Machine-learning estimates, not calculations

| crystal | space group | case | theory | migration barrier [eV] |
|---|---|---|---|---|
| ZnS | F-43m | Ni migration by the vacancy mechanism, zinc-blende, on Zn's site, paired with a vacancy of Zn, charge -2 | ML-estimated r²SCAN | 1.37 |
| wurtzite ZnO | P6$_{3}$mc, no. 186 | arsenic interstitial migration, +1 charge state | ML-r²SCAN | 0.94 |
| diamond-cubic C | Fd$\bar{3}$m, no. 227 | boron interstitial migration, -2 charge state | estimated r²SCAN | 2.74 |
| zinc-blende InP | F$\bar{4}$3m, no. 216 | vacancy-assisted diffusion of substitutional aluminum on indium sites, -3 charge state | ML-predicted HSE06 | 2.37 |
| rhombohedral YOF | R$\bar{3}$m, no. 166 | lanthanum interstitial migration, +3 charge state | estimated r²SCAN | 2.39 |
| hexagonal La$_{2}$O$_{3}$ | P$\bar{3}$m1, no. 164 | palladium interstitial migration, +2 charge state | ML-estimated r²SCAN | 1.51 |
| ordered ferroelectric HfZrO$_{4}$ | Pc, no. 7 | silicon interstitial migration, +2 charge state | ML-r²SCAN | 1.75 |
| 3C-SiC | F$\bar{4}$3m, no. 216 | vacancy-assisted diffusion of substitutional tantalum on silicon sites, +1 charge state | surrogate r²SCAN | 5.87 |
| tetragonal ZrO$_{2}$ | P4$_{2}$/nmc, no. 137 | vacancy-assisted diffusion of substitutional tin on zirconium sites, -4 charge state | ML-HSE06 | 3.02 |
| β-Ga$_{2}$O$_{3}$ | C2/m, no. 12 | phosphorus interstitial migration, -1 charge state | ML-r²SCAN | 0.94 |
| rock-salt MgO | Fm$\bar{3}$m, no. 225 | phosphorus interstitial migration, +1 charge state | ML-estimated HSE06 | 1.27 |
| zinc-blende BN | F$\bar{4}$3m, no. 216 | vacancy-assisted diffusion of substitutional strontium on boron sites, -4 charge state | estimated HSE06 | 3.61 |
| wurtzite AlN | P6$_{3}$mc, no. 186 | manganese interstitial migration, neutral | ML-estimated r²SCAN | 1.25 |
| zinc-blende GaSb | F$\bar{4}$3m, no. 216 | vacancy-assisted diffusion of substitutional boron on gallium sites, neutral | ML-predicted r²SCAN | 2.06 |
| rutile GeO$_{2}$ | P4$_{2}$/mnm, no. 136 | palladium interstitial migration, +2 charge state | surrogate r²SCAN | 0.97 |
| zinc-blende GaP | F$\bar{4}$3m, no. 216 | tungsten interstitial migration, +4 charge state | surrogate r²SCAN | 1.84 |
| zinc-blende ZnTe | F$\bar{4}$3m, no. 216 | vacancy-assisted diffusion of substitutional silicon on zinc sites, neutral | estimated r²SCAN | 1.88 |
| fluorite-type CoSi$_{2}$ | Fm$\bar{3}$m, no. 225 | vacancy-assisted diffusion of substitutional gallium on silicon sites | surrogate r²SCAN | 2.07 |
| diamond-cubic Ge | Fd$\bar{3}$m, no. 227 | vacancy-assisted diffusion of substitutional selenium on germanium sites, +2 charge state | ML-HSE06 | 1.5 |
| Al | Fm-3m | Sr migration by the vacancy mechanism, fcc, on Al's site, paired with a vacancy of Al | ML-r²SCAN | 1.41 |
| NiSi | Pnma | P migration by the vacancy mechanism, orthorhombic, on Ni's site, paired with a vacancy of Ni | ML-predicted r²SCAN | 2.1 |
| zinc-blende CdTe | F$\bar{4}$3m, no. 216 | vacancy-assisted diffusion of substitutional fluorine on tellurium sites, +1 charge state | ML-r²SCAN | 1.6 |
| rock-salt TiN | Fm$\bar{3}$m, no. 225 | vacancy-assisted diffusion of substitutional cobalt on nitrogen sites | ML-predicted r²SCAN | 3.62 |
| wurtzite BeO | P6$_{3}$mc, no. 186 | palladium interstitial migration, neutral | ML-r²SCAN | 0.75 |
| Si2N2O | Cmc21 | Sn migration by the interstitial mechanism, orthorhombic, charge 0 | surrogate r²SCAN | 0.93 |
| bcc Nb | Im$\bar{3}$m, no. 229 | vacancy-assisted diffusion of substitutional indium on niobium sites | ML-estimated r²SCAN | 1.09 |
| zinc-blende GaAs | F$\bar{4}$3m, no. 216 | iron interstitial migration, +3 charge state | estimated r²SCAN | 0.85 |
| hcp Ti | P6$_{3}$/mmc, no. 194 | vacancy-assisted diffusion of substitutional hydrogen on titanium sites | ML-r²SCAN | 0.83 |
| corundum Al$_{2}$O$_{3}$ | R$\bar{3}$c, no. 167 | arsenic interstitial migration, +3 charge state | surrogate r²SCAN | 2.95 |
| polar orthorhombic HfO$_{2}$ | Pca2$_{1}$, no. 29 | vacancy-assisted diffusion of substitutional yttrium on hafnium sites, -5 charge state | ML-r²SCAN | 2.88 |
| TiO2 | I41/amd | W migration by the interstitial mechanism, anatase, charge +2 | estimated r²SCAN | 1.74 |
| α-quartz SiO$_{2}$ | P3$_{2}$21, no. 154 | iron interstitial migration, neutral | estimated r²SCAN | 0.34 |